Estimates for ideal, clean interfaces

bcc Ta(110)/D0a TaNi3(100) interface; ML-predicted r²SCAN+rVV10; work of separation 5.06 J/m^2
tetragonal Zr2Ni(211)/bcc W(110) interface; ML-predicted r²SCAN+rVV10; work of separation 5 J/m^2
fcc Al(110)/pyrite-type PdAs2(100) interface; ML-predicted r²SCAN+rVV10; work of separation 1.69 J/m^2
Ca(001)/zircon-structured ZrSiO4(101); ML-predicted r²SCAN+rVV10 (remark: this method failed a lab check: a work of adhesion's change between two substrates); work of separation 1.65 J/m^2
Mo(110)/berlinite-structured GaPO4(01−12); ML-predicted r²SCAN+rVV10 (remark: this method failed a lab check: a work of adhesion's change between two substrates); work of separation 1.77 J/m^2
cementite-type Cr3C(010)/fcc Ag(110) interface; ML-predicted r²SCAN+rVV10; work of separation 3.06 J/m^2
tetragonal TaAs(001)/cubic LaRh2(100) interface; ML-predicted r²SCAN+rVV10; work of separation 4.03 J/m^2
P63/mmc Zr(0001) on P63/mcm Zr5Si3(10-10); ML-predicted r²SCAN+rVV10; work of separation 3.73 J/m^2